Neural-network predictions for possibly hypothetical materials (not first-principles results)

Rb2NaBO3 (space group C2, no. 5), (001) face / ML-r²SCAN / surface formation energy 0.4 J/m²
TaSi electrode on amorphous ZrO2 / ML-r²SCAN (remark: a learned potential made the glass; this method failed a lab check) / EWF 4.1 eV
Ba18AgHg4Au5Se21 (space group I4/mmm) / ML-r2SCAN+rVV10 / CBM effective mass 0.5 m₀
WO (tungsten oxide) (space group Pm-3m, no. 221), (100) face / an ML model of the study of adsorption in HSE06+D4 (starting from r2SCAN's structures) / HSE06+D4 adsorption energy of hydrogen -0.9 eV
Sr3CeRuO6 (strontium cerium ruthenium oxide) (space group R-3c, no. 167) / ML-HSE / predicted band gap Eg 1.8 eV
HfO2 (hafnium oxide) (space group P2_1/c, no. 14), Nb substituting for Hf / ML-HSE (remark: further charges may be stable) / acceptor level (0/−) above Ev 4.4 eV
trigonal PtSe2(0001)/tetragonal CdSnAs2(100) interface / ML-r2SCAN+rVV10 (remark: this method failed a lab check) / work of separation (WoS) 0.3 J/m²
SiCu6O2(SeO3)2Cl5 (space group C2/m, no. 12) / ML-r2SCAN+rVV10 / CBM effective mass 6 m₀